Approximate values: calculated results with some random noise added.

What does approximate r2SCAN (VASP, relaxed, force limit: 0.01) give for the electron Schottky barrier shift ΔφBn of As in a void of the film (site 3, with 3 Ti, 2 Ge and 2 Si as neighbours) at a contact of amorphous Ti0.50(Si,Ge)0.50 on Si0.5Ge0.5, sample 17? 0.2 eV.
Question: For Sc incorporated on Al or Ga sites at the Al0.25Ga0.75As/GaAs(001) heterojunction interface (1.56 × 10¹⁴ atoms per square centimeter), what is the partition energy in Al0.25Ga0.75As relative to GaAs in approximate DFT-r2SCAN? Answer: about -0.23 eV.
Within approximate r2SCAN+rVV10 with HSE06 band edges, the valence band step from the top layer to the bottom layer for CH/In2Se3-tet bilayer (remark: this method failed a lab check: barrier for holes) comes to about 0.58 eV.
The approximate DFT-r2SCAN result for the activation energy of diffusion of Rh-vacancy-assisted migration of Rh-site Ga in fcc rhodium (#225) is about 3.1 eV.
Entry for an Ag(111) contact to ML WSSe (Se side down): approximate r2SCAN+rVV10 unrelaxed work of separation W_sep = about 1.00 J/m2.
Evaluating the energy of segregation to the interface from within In0.5Ga0.5As for substitutional N on the As site at the In0.5Al0.5As/In0.5Ga0.5As(001) interface (1.44 × 10¹⁴ atoms per square centimeter) with approximate DFT-r2SCAN gives -0.6 eV.
Checked the approximate r2SCAN+rVV10 unrelaxed work of separation W_sep for a 1T-TaS2 contact to ML InSe and got about 0.62 J/m2.
Density functional theory with approximate DFT-r2SCAN puts the interfacial segregation energy (Ge bulk reference) for Al_Ge or Al_Si at the Ge/Si0.25Ge0.75(001) heterointerface (1.59 × 10¹⁴ atoms per square centimeter) (remark: the alloy is an ordered stand-in) at 0.0 eV.
Property: E_rel (substitutional, Si atomic layer 2, main interface site = 0); system: N incorporated on Ge or Si sites at the boundary between the Si0.75Ge0.25 layer and the underlying Si(001) (1.69 × 10¹⁴ atoms per square centimeter) (remark: another sort of site lies lower; the alloy is an ordered stand-in; a nearly equal site gives another shift); approximate DFT-r2SCAN value: 0.05 eV.
The approximate DFT-HSE06 ε(3-/-) − Ev for the Si-Y pair (Si_Zr–Y_Zr) in baddeleyite (zirconia) (remark: some electrons of Si_Zr–Y_Zr(-3) may be the host's own) is about 5.33 eV.
Applied to Hf-vacancy-assisted migration of Hf-site Zr in monoclinic hafnium oxide (#14, charge state -4), approximate DFT-r2SCAN gives the upper bound to the energy barrier for 2D migration in the (1 0 0) plane as 3.47 eV.
When a (20-23) GB in Ru with interstitial C at site 2 and S substituting for Ru at the compressed site is treated with approximate r2SCAN (Ansatz, relaxing), the E_seg per defect is about -0.7 eV.
For reference, the approximate DFT-r2SCAN energy at the top of the highest solute-atom jump for Hf-vacancy-assisted migration of Hf-site Zr in polar orthorhombic hafnium oxide (#29, charge state -4) (remark: The r2SCAN search in 96 sites also met a path whose top is at only about 2.3 eV) is about 2.46 eV.
System: Zn-vacancy-assisted migration of Zn-site Na in zinc blende ZnTe (#216, charge state -3) (remark: The guest and the vacancy have formal charges of one sign, so they may repel, and be kept together only by the definition; In r2SCAN a form with the empty site further from the guest, or the host further rearranged, lies up to 0.2 eV below the lowest compact form); functional: approximate DFT-r2SCAN; Em (3D): about 1.1 eV.
Evaluating the relative energy (In site in bulk-like In0.5Ga0.5P vs. main interface site) for Mn in place of Ga or In at the interface of In0.5Ga0.5P on GaAs(001) (1.56×10¹⁴ per cm²) with approximate DFT-r2SCAN gives 0.18 eV.
Applied to the Sn-O pair (Sn_In–O_i) in InGaZnO4 (IGZO) (#10, ordered alloy structure), approximate DFT-HSE06 gives the Ec − ε(+/2+) as 2.77 eV.
For the Ru(11-21) GB with O_i at site 1, the E_seg per defect expected from approximate LDA (VASP, on a learned potential's structure, mesh ang: 32) is about -0.60 eV.
